Surrogate-model predictions

fcc Cu, Cu-site P with an adjacent Cu vacancy by ML-estimated r2SCAN -> diffusion barrier 0.9 eV
bixbyite Sc2O3, Cu(i) in charge state +2 by estimated r2SCAN -> hopping barrier for long-range diffusion 1.14 eV
zinc-blende ZnTe, In_int(+3) by surrogate r2SCAN -> migration barrier 1.24 eV
GeO2 (P42/mnm), Fe migration by the interstitial mechanism, rutile, charge +2 by ML-estimated r2SCAN -> migration barrier 0.67 eV
ZnO (P63mc), diffusing Ga interstitials, q = +1, wurtzite by ML-predicted r2SCAN -> hopping barrier for long-range diffusion 0.71 eV
wurtzite BeO, interstitially diffusing Ga carrying total charge +1 by ML-estimated r2SCAN -> energy barrier for diffusion (excluding formation) 0.96 eV
In0.5Ga0.5As, with In and Ga in alternate (001) planes (the real alloy is mostly random), Mo_int in charge state +3 by estimated HSE06 -> migration barrier 1.32 eV
SiC (P63mc), C-site Sn with an adjacent C vacancy carrying total charge -2, 4H by estimated r2SCAN -> migration barrier 4.58 eV
In2O3 (Ia-3), W_In bound to a nearest-neighbour In vacancy with charge 0, bixbyite by surrogate r2SCAN -> activation energy for migration 3.3 eV
zinc-blende GaAs, interstitial P atom, q = +3 by ML-predicted HSE06 -> migration barrier 1.26 eV
zinc-blende GaP, diffusing N interstitials [-1] by ML-HSE06 -> migration enthalpy 1.65 eV
Ge, Ni_Ge–V_Ge complex in charge state 0, diamond-cubic by ML-HSE06 -> activation energy for migration 1.03 eV
ZrO2 (P42/nmc), W migration by the interstitial mechanism, tetragonal, charge +4 by estimated r2SCAN -> rate-limiting migration barrier 2.4 eV
zinc-blende GaSb, Si(Ga) diffusing via V(Ga), q = +2 by surrogate HSE06 -> energy barrier for diffusion (excluding formation) 2.04 eV
zinc-blende CdTe, interstitial C atom carrying total charge -2 by surrogate r2SCAN -> kinetic barrier to long-range diffusion 0.91 eV
rock-salt MgO, Te_O-V_O pair carrying total charge +2 by estimated r2SCAN -> long-range migration barrier 3.47 eV